ML estimates for possibly hypothetical materials:

Formula & Symmetry & System & Functional & Result \\
\hline
IrSn7Bi2Ge6 & P-3m1 & (10-10) surface & ML-BEEF-vdW, on RPBE's structures & S adsorption energy (BEEF-vdW) -0.51 eV \\
tantalum indium gallium carbide (Ta$_{4}$InGaC$_{2}$) & P$\bar{6}$m2 & (11$\bar{2}$0) facet & ML-r2SCAN meta-GGA & adsorption energy of H$_{2}$O calculated with the r²SCAN functional -1.09 eV \\
GaCdSbS & Pmm2 & (0 0 1) facet & an ML model of the study of adsorption in HSE06 (starting from r2SCAN's structures) & ΔE_H* (HSE06) 0.57 eV \\
Ga & Pmmn & (100) surface & ML-RPBE & CO adsorption energy (RPBE) 0.00 eV \\
intermetallic Y$_{3}$PtAl$_{3}$ & C2/m & (1 1 4) facet & ML-RPBE & CO adsorption energy (RPBE) -1.68 eV \\
CaSn2As2 & R-3m & (10-14) surface & ML-RPBE & RPBE ΔE$_{ads}$(*O) 0.31 eV \\
Sc12MgFe5 & Immm & (010) surface & ML-RPBE & RPBE ΔE$_{ads}$(*H) -0.84 eV \\
intermetallic Sc$_{8}$MnZn$_{2}$ & C2/m & (0 0 1) facet & ML-r2SCAN meta-GGA & r²SCAN adsorption energy of H -1.15 eV \\
Ga3Co8In & P3m1 & (10-13) surface & ML-RPBE & RPBE ΔE$_{ads}$(*O) -0.02 eV \\
SnOHBr & I$\bar{4}$ & (1 0 1) facet & an ML model of the study of adsorption in HSE06 (starting from r2SCAN's structures) & ΔE_F* (HSE06) 0.76 eV \\
La5Sb4P & C2/m & (110) surface & an ML model of the study of adsorption in HSE06 (starting from r2SCAN's structures) & energy of adsorption of CO from the Heyd–Scuseria–Ernzerhof (HSE06) functional -0.76 eV \\
intermetallic Sc$_{6}$Pb$_{5}$ & Ibam & (1 2 1) facet & an ML model of the study of adsorption in HSE06 (starting from r2SCAN's structures) & ΔE_F* (HSE06) -2.84 eV \\
BaSnN2 & Cmce & (210) surface & ML-r2SCAN meta-GGA & r²SCAN adsorption energy of H -1.01 eV \\
intermetallic UAl$_{7}$Zn$_{2}$ & C2/m & (1 0 0) facet & an ML model of the study of adsorption in HSE06 (starting from r2SCAN's structures) & ΔE_H* (HSE06) -0.14 eV \\
intermetallic Co$_{3}$Rh$_{4}$ & C2/m & (1 1 2) facet & ML-RPBE & RPBE ΔE$_{ads}$(*C) 1.72 eV \\
intermetallic PdCuAl$_{2}$ & Cmme & (1 1 0) facet & ML-r2SCAN meta-GGA & adsorption energy of OOH calculated with the r²SCAN functional 2.60 eV \\
Mg5AuIn & P4/mmm & (001) surface & an ML model of the study of adsorption in HSE06+D4 (starting from r2SCAN's structures) & O adsorption energy (HSE06+D4) -1.76 eV \\
hafnium yttrium germanide (Hf$_{2}$YGe$_{2}$) & P4/mbm & (2 1 1) facet & ML-RPBE & RPBE ΔE$_{ads}$(*H) -1.08 eV \\
intermetallic Th$_{3}$Ni$_{3}$Sn$_{4}$ & I$\bar{4}$3d & (1 1 0) facet & an ML model of the study of adsorption in HSE06+D4 (starting from r2SCAN's structures) & E$_{ads}$ of OH (HSE06+D4) -1.92 eV \\
intermetallic AuMo$_{2}$Re & F$\bar{4}$3m & (1 1 0) facet & ML-r2SCAN meta-GGA & adsorption energy of CH$_{3}$ calculated with the r²SCAN functional 0.06 eV \\
gold scandium selenide (AuSc$_{6}$Se$_{5}$) & C2/m & (0 0 1) facet & ML-r2SCAN meta-GGA & r²SCAN adsorption energy of H -0.67 eV \\
intermetallic BaIrGa$_{4}$ & Pmma & (0 1 3) facet & an ML model of the study of adsorption in HSE06 (starting from r2SCAN's structures) & ΔE_H* (HSE06) -0.56 eV \\
gallium arsenide (Ga$_{5}$As$_{4}$) & I$\bar{4}$m2 & (1 0 1) facet & ML-r2SCAN meta-GGA & adsorption energy of H$_{2}$O calculated with the r²SCAN functional -0.69 eV \\
magnesium silver antimonide (Mg$_{5}$Ag$_{2}$Sb$_{4}$) & Cmm2 & (1 1 1) facet & an ML model of the study of adsorption in HSE06 (starting from r2SCAN's structures) & ΔE_S* (HSE06) -0.81 eV \\